# ML estimates for real and hypothetical materials (not first-principles results)

compound, space group, case, method, surface energy γ [J/m^2]
cubic Au1 C1 Ti3(110), Pm-3m, -, ML-r2SCAN, 2.60
hexagonal Ga2 Li1 N2 Si4(21-30), P6_3mc, -, ML-r2SCAN+rVV10, 1.53
tetragonal Ti8 W7(111), P4_2/mnm, -, ML-r2SCAN, 2.61
Ca3La4O9, Cc, (010) surface, ML-r2SCAN, 1.05
Ce2Ru15Ga2, R-3m, (10-11) surface, ML-r2SCAN, 2.08
orthorhombic Al2 Ca1 Cu3 Ni2 Pd4(100), Cmcm, -, ML-r2SCAN, 1.51
SrMg2SbAs, P2/m, (211) surface, ML-r2SCAN, 0.57
tetragonal Co14 Ga14 Ta3 Zn7(103), P4/mmm, -, ML-r2SCAN, 1.62
rhombohedral B6 Co12 Sc1(20-25), R-3m, -, ML-r2SCAN+rVV10, 2.98
tetragonal Ba2 Be6 O18 Pb1 S1 Si3(114), I4mm, -, ML-r2SCAN, 1.17
orthorhombic S1 Si1 Te1(001), Ima2, -, ML-r2SCAN+rVV10, 0.13
tetragonal K3 S2(001), I4/mmm, -, ML-r2SCAN+D4, 0.21
triclinic Al8 Bi12 Cu1 Ga3(1-20), P1, -, ML-r2SCAN+rVV10, 0.59
rhombohedral B2 Cs1 H8 K1(10-11), R-3m, -, ML-r2SCAN, 0.11
trigonal N1 Tl2 Zr2(0001), P-3m1, -, ML-r2SCAN, 0.51
hexagonal Rh7 Sc11 Zn16 Zr1(0001), P6/mmm, -, ML-r2SCAN, 1.50